Machine-learning estimates, not calculations

ML-predicted HSE06 predicts that interstitial K beside a Be atom occupying a Si site in α-quartz SiO2 has a fixed-charge binding energy for Be_Si(-2) + K_i(+1) → Be_Si–K_i(-1) of 2.84 eV.

ML-predicted HSE06 gives K at an interstitial site and a single H interstitial on neighbouring sites in C (Fd-3m) a binding energy when E_F lies at mid-gap of 0.75 eV.

ML-HSE06 gives the 1NN complex of the Mg_C substitutional defect with a single N interstitial in 4H-SiC a neutral complex dissociation energy of 2.12 eV.

ML-estimated HSE06 predicts that the Sb_Hf-O_i complex in Hf0.5Zr0.5O2 in hafnia's polar orthorhombic form, with Hf and Zr in alternate (001) planes has an association energy for Sb_Hf(-1) + O_i(-2) → Sb_Hf–O_i(-3) of 0.34 eV.

ML-predicted HSE06 gives a hydrogen interstitial paired with interstitial potassium in zinc-blende GaSb a binding energy in the neutral charge state of 1.14 eV.

ML-predicted HSE06 predicts that the Lu_Hf substitutional defect directly beside N substituting for O in m-HfO2 has an energy lowering upon pairing, Lu_Hf(-1) + N_O(+2) → Lu_Hf–N_O(+1) of 0.68 eV.

surrogate HSE06 gives Cr at an interstitial site immediately neighbouring substitutional O on the S site in bulk 2H-WS2 a pair binding energy (O_S(0) + Cr_i(+2) → O_S–Cr_i(+2)) of 0.05 eV.

ML-estimated HSE06 gives F on As's site next to Te on As's site in zinc-blende AlAs (F-43m) a binding energy (positive if they attract) (between neutral defects) of 1.07 eV.